crystal & space group & case & method & result \\
\hline
CaBePO$_4$F & #35 & calculated at 300 K & ML-r2SCAN & median group speed of heat-conducting phonon modes 3.52 km/s \\
AuSnAl$_{24}$Ti$_5$La$_9$ & #148 & - & ML-r2SCAN & B 76 GPa \\